Values estimated by a neural network for real and hypothetical materials (not calculations):

ML-r2SCAN+rVV10 run on Bi(0001) on top of Pt2Si(100) (remark: this method failed a lab check) finished: work of separation (WoS) = 1.3 J m⁻²
ML-r2SCAN+rVV10 run on CuAu(101) on Al2O3(0001) (corundum structure) (remark: this method failed a lab check) finished: work of separation (WoS) = 1.1 J m⁻²
ML-r2SCAN+rVV10 run on Ta(110) on top of corundum-structured In2O3(01−12) (remark: this method failed a lab check) finished: work of separation (WoS) = 3.6 J m⁻²
ML-r2SCAN+rVV10 run on Pb(001) on top of NbB(111) (remark: this method failed a lab check) finished: work of separation (WoS) = 1.8 J m⁻²
ML-r2SCAN+rVV10 run on Ta(110) on top of ZnO(11−20) (remark: this method failed a lab check) finished: work of separation (WoS) = 2.8 J m⁻²
ML-r2SCAN+rVV10 run on Mg(0001) on top of YF3(111) (remark: this method failed a lab check) finished: work of separation (WoS) = 0.5 J m⁻²
ML-r2SCAN+rVV10 run on Zr(0001) on top of NbC(001) (remark: this method failed a lab check) finished: work of separation (WoS) = 3.6 J m⁻²
ML-r2SCAN+rVV10 run on Tl(0001) on top of WO3(001) (remark: this method failed a lab check) finished: work of separation (WoS) = 0.7 J m⁻²
ML-r2SCAN+rVV10 run on Os(0001) on Si-ended RuSi(111) (caesium chloride structure) (remark: this method failed a lab check) finished: work of separation (WoS) = 4.0 J m⁻²
ML-r2SCAN+rVV10 run on Zn(0001) on top of LiYF4(112) (remark: this method failed a lab check) finished: work of separation (WoS) = 0.3 J m⁻²
ML-r2SCAN+rVV10 run on TiN(001) on top of Sr-terminated SrVO3(001) (remark: this method failed a lab check) finished: work of separation (WoS) = 0.9 J m⁻²
ML-r2SCAN+rVV10 run on Mg(0001) on top of Mo-terminated Mo3Si(110) (remark: this method failed a lab check) finished: work of separation (WoS) = 2.7 J m⁻²